ML-r²SCAN predicts that La3V on amorphous HfSiO4 (remark: a learned potential made the glass) has an unrelaxed work of separation of 2.8 J/m².
ML-r²SCAN gives the crystalline VWN2/a-HfO2 interface (remark: a learned potential made the glass) an unrelaxed work of separation of 2.3 J/m².
ML-r²SCAN predicts that crystalline W3ZrN4 on amorphous HfO2 with 7 O/nm² between them (remark: a learned potential made the glass) has an unrelaxed work of separation of 4.0 J/m².
ML-r²SCAN gives the Ru3Os/a-HfO2 interface (remark: a learned potential made the glass) an unrelaxed work of separation of 2.1 J/m².
ML-r²SCAN predicts that the crystalline MnRu/a-ZrO2 interface, with 2 O/nm² at the interface (remark: a learned potential made the glass) has an unrelaxed work of separation of 2.3 J/m².
ML-r²SCAN predicts that the crystalline SrSnN2/a-HfO2 interface, with 2 O/nm² at the interface (remark: a learned potential made the glass) has an unrelaxed work of separation of 2.8 J/m².
ML-r²SCAN gives Re3Ti on amorphous SiO2 (remark: a learned potential made the glass) an unrelaxed work of separation of 2.3 J/m².
ML-r²SCAN gives the Ta3Ir/a-ZrO2 interface (remark: a learned potential made the glass) an unrelaxed work of separation of 3.7 J/m².